{"formula": "CsTl3Se2", "sg": "C2/m", "xc": "ML-DFT-r2SCAN", "transverse sound speed [km/s]": 0.964}
{"formula": "Ba3SnFe2O8", "sg": "P-3m1", "xc": "ML-r2SCAN+U", "transverse sound speed [km/s]": 2.86}
{"formula": "Y3Ni3In", "sg": "Cmcm, no. 63", "xc": "ML-DFT-r2SCAN", "transverse sound speed [km/s]": 1.96}
{"formula": "HfAg3Ge2Pd3", "sg": "P3m1, no. 156", "xc": "ML-DFT-r2SCAN", "transverse sound speed [km/s]": 1.72}
{"formula": "Pd4SrAl3", "sg": "R3, no. 146", "xc": "ML-DFT-r2SCAN", "transverse sound speed [km/s]": 2.20}
{"formula": "NaReSeCl2O5", "sg": "P21, no. 4", "xc": "ML-r2SCAN+rVV10", "transverse sound speed [km/s]": 1.67}
{"formula": "La2VPt3P4", "sg": "P-4m2, no. 115", "xc": "ML-DFT-r2SCAN", "transverse sound speed [km/s]": 2.55}
{"formula": "Cs2Rb2IrO4", "sg": "P21/c", "xc": "ML-DFT-r2SCAN", "transverse sound speed [km/s]": 1.55}
{"formula": "Sc4Sb3Se", "sg": "R3m, no. 160", "xc": "ML-r2SCAN+rVV10", "transverse sound speed [km/s]": 2.77}
{"formula": "YNi3", "sg": "R-3m, no. 166", "xc": "ML-DFT-r2SCAN", "transverse sound speed [km/s]": 2.76}
{"formula": "Sr5Ca3Hf2N5", "sg": "Cmm2, no. 35", "xc": "ML-r2SCAN+rVV10", "transverse sound speed [km/s]": 2.24}
{"formula": "ZnNiSbRhO6", "sg": "P21/c", "xc": "ML-DFT-r2SCAN", "transverse sound speed [km/s]": 3.27}
{"formula": "Co2AuAl3", "sg": "P4/mmm, no. 123", "xc": "ML-DFT-r2SCAN", "transverse sound speed [km/s]": 3.12}
{"formula": "MgV2MoS7", "sg": "P21/c, no. 14", "xc": "ML-r2SCAN+U", "transverse sound speed [km/s]": 2.99}
{"formula": "La2GaO2", "sg": "I4/mmm", "xc": "ML-DFT-r2SCAN", "transverse sound speed [km/s]": 2.12}
{"formula": "Ti2FeRuSb2", "sg": "P63mc", "xc": "ML-DFT-r2SCAN", "transverse sound speed [km/s]": 2.82}
{"formula": "BaBe2Sb2", "sg": "P-3m1, no. 164", "xc": "ML-r2SCAN+rVV10", "transverse sound speed [km/s]": 2.45}
{"formula": "Ti5Se", "sg": "Cmcm, no. 63", "xc": "ML-r2SCAN+rVV10", "transverse sound speed [km/s]": 2.97}
{"formula": "Fe2TcIn", "sg": "I4/mmm", "xc": "ML-DFT-r2SCAN", "transverse sound speed [km/s]": 2.54}
{"formula": "AlNbO4", "sg": "P2/c, no. 13", "xc": "ML-DFT-r2SCAN", "transverse sound speed [km/s]": 4.35}
{"formula": "La3PSe2", "sg": "C2/m, no. 12", "xc": "ML-r2SCAN+rVV10", "transverse sound speed [km/s]": 2.63}
{"formula": "La6IrZn", "sg": "Amm2", "xc": "ML-DFT-r2SCAN", "transverse sound speed [km/s]": 1.28}
{"formula": "La6ScTe5", "sg": "C2/m, no. 12", "xc": "ML-r2SCAN+rVV10", "transverse sound speed [km/s]": 2.03}
{"formula": "SrNi2N2", "sg": "I4/mmm, no. 139", "xc": "ML-DFT-r2SCAN", "transverse sound speed [km/s]": 2.92}
{"formula": "Co4Te3S5", "sg": "R3, no. 146", "xc": "ML-DFT-r2SCAN", "transverse sound speed [km/s]": 2.95}
{"formula": "GaSSiO6", "sg": "P42nm, no. 102", "xc": "ML-r2SCAN+U", "transverse sound speed [km/s]": 4.93}
{"formula": "Sr2ScP2", "sg": "Ibam, no. 72", "xc": "ML-r2SCAN+rVV10", "transverse sound speed [km/s]": 2.70}
{"formula": "Ag2MoCo3", "sg": "Cmmm, no. 65", "xc": "ML-DFT-r2SCAN", "transverse sound speed [km/s]": 2.37}
{"formula": "GaH31C15N12", "sg": "P-1, no. 2", "xc": "ML-r2SCAN+rVV10", "transverse sound speed [km/s]": 2.08}
{"formula": "AgBiZrO4", "sg": "Imma, no. 74", "xc": "ML-DFT-r2SCAN", "transverse sound speed [km/s]": 2.00}
{"formula": "Hf9Al15Zn4Cu5Rh6Au6", "sg": "P3m1, no. 156", "xc": "ML-DFT-r2SCAN", "transverse sound speed [km/s]": 2.60}
{"formula": "Hf5Si2P", "sg": "I4/mcm", "xc": "ML-DFT-r2SCAN", "transverse sound speed [km/s]": 2.88}